{"compound": "stack of two NaAuI4 monolayers", "method": "ML-r2SCAN+rVV10", "remark": "this method failed a lab check", "reversible work of separation per unit interface area [J/m2]": 0.24}
{"compound": "Al9Ni2Ti", "space_group": "P6/mmm", "method": "ML-r2SCAN", "bulk modulus B [GPa]": 113}
{"compound": "Re(0001)/tugarinovite-type MoO2(100)", "method": "ML-r2SCAN+rVV10", "remark": "this method failed a lab check", "interfacial cleavage energy [J/m2]": 2.2}
{"compound": "As12Cd4Mn9Pt3", "space_group": "P21/m", "method": "ML-r2SCAN", "modulus of rigidity [GPa]": 31}
{"compound": "AlAs0.375P0.625/GaAs0.75P0.25 on InP(001)", "method": "ML-HSE06 + spin-orbit coupling", "remark": "this method failed a lab check", "E_v(AlAs0.375P0.625) - E_v(GaAs0.75P0.25) [eV]": -0.6}
{"compound": "Li3Se4V", "space_group": "P-43m", "system": "interstitial selenium, in the growth that favours it most", "method": "ML-r2SCAN with HSE06 band edges", "remark": "further charges may be stable", "defect formation energy E^f for a mid-gap Fermi level [eV]": 0.9}
{"compound": "Co3La2MgO13Sb2", "space_group": "I222", "method": "ML-HSE06", "predicted band gap E_g [eV]": 1.9}
{"compound": "amorphous Fe65Al19B16", "method": "ML-r2SCAN", "remark": "a learned potential made the glass; the modulus is about 15% above a fully relaxed glass's", "E [GPa]": 157}
{"compound": "Os on top of diamond(001)", "method": "ML-r2SCAN with HSE06 band edges", "remark": "this method failed a lab check", "Schottky barrier height for electrons [eV]": 4.4}
{"compound": "Np4O15Sr5", "space_group": "P-3m1", "system": "vacancy-mediated strontium self-diffusion, ion charge: 2, path: the easiest", "method": "ML-r2SCAN on a learned potential's paths", "diffusion barrier [eV]": 1.3}
{"compound": "Ti(0001)/scheelite-type CaWO4(001)", "method": "ML-r2SCAN+rVV10 with HSE06 band edges", "Schottky barrier height for electrons [eV]": 1.1}
{"compound": "In3SbS4", "space_group": "P21/m", "system": "(012) surface", "method": "ML-r2SCAN+rVV10", "surface energy γ [J/m2]": 0.4}
{"compound": "single-layer HfS2 supported on PtTe2", "method": "ML-r2SCAN+rVV10", "unrelaxed work of separation W_sep [J/m2]": 0.3}
{"compound": "NPdZr3", "space_group": "Cmcm", "method": "ML-r2SCAN", "plasma frequency [eV]": 3.1}
{"compound": "Hf4N3Zn (11-24) surface", "space_group": "P63/mmc", "method": "ML-r2SCAN", "surface energy γ [J/m2]": 2.0}
{"compound": "Ga2S5SrZn", "space_group": "R-3c", "system": "sulfur-on-gallium antisite defect, in the growth that favours it most", "method": "ML-r2SCAN+rVV10 with HSE06 band edges", "remark": "further charges may be stable", "defect formation energy E^f for a mid-gap Fermi level [eV]": 1.4}